A fitted model's guesses for real and hypothetical materials (not simulated directly)

ML-r²SCAN gives Eu3(ScO3)2 (C2/c) a Poisson's coefficient ν of 0.29.

ML-r²SCAN predicts that LaAl2Si2 (P-3m1) has a Poisson's coefficient ν of 0.26.

ML-r²SCAN predicts that Zr6ZnP2 (P-62m) has a Poisson's coefficient ν of 0.26.

ML-r²SCAN predicts that Rb4AtI3O16 (C2/c) has a Poisson's coefficient ν of 0.27.

ML-r²SCAN gives Nb5Hg5Mo2 (C2/m) a Poisson's coefficient ν of 0.36.

ML-r²SCAN+rVV10 gives HgSn2Ga2 (C2/m) a Poisson's coefficient ν of 0.37.

ML-r²SCAN gives Ca2Ag3Al (P2_1/c) a Poisson's coefficient ν of 0.33.

ML-r²SCAN predicts that Ti3Fe2Al3 (P-62m) has a Poisson's coefficient ν of 0.23.

ML-r²SCAN gives MgNi3Ge2 (P6/mmm) a Poisson's coefficient ν of 0.31.

ML-r²SCAN predicts that AgAu8 (I4/mmm) has a Poisson's coefficient ν of 0.44.

ML-r²SCAN predicts that La4Al4Ge4MoO3 (I4/mmm) has a Poisson's coefficient ν of 0.25.

ML-r²SCAN predicts that CrY3As6 (P-1) has a Poisson's coefficient ν of 0.26.

ML-r²SCAN gives CaHfWO6 (P-31c) a Poisson's coefficient ν of 0.29.

ML-r²SCAN gives In3NiAs4P10 (P-3) a Poisson's coefficient ν of 0.27.

ML-r²SCAN predicts that K2TiHf6O15 (P-1) has a Poisson's coefficient ν of 0.28.

ML-r²SCAN gives ZrAs2 (Pnma) a Poisson's coefficient ν of 0.23.